Estimates, from a fitted model

The room-temperature ML-estimated thermal conductivity λ of KGd(TeO4)2 comes to 0.0279 W/(cm K).
The room-temperature ML-estimated thermal conductivity λ of lutetium tribromide (R-3, No. 148) comes to 0.0158 W/(cm K).
The room-temperature ML-estimated thermal conductivity λ of Eu₃FeO₆ comes to 0.0320 W/(cm K).
The room-temperature ML-estimated thermal conductivity λ of W0.6Mo0.4O2 comes to 0.111 W/(cm K).
The room-temperature ML-estimated thermal conductivity λ of CeTe₄Ir₄ comes to 0.063 W/(cm K).
The room-temperature ML-estimated thermal conductivity λ of SrFPbYS₃ comes to 0.0225 W/(cm K).
The room-temperature ML-estimated thermal conductivity λ of ordered Mg₂Si₀.₂₅Sn₀.₇₅ comes to 0.065 W/(cm K).
The room-temperature ML-estimated thermal conductivity λ of Sn₀.₃₈Ge₀.₆₂Te comes to 0.0067 W/(cm K).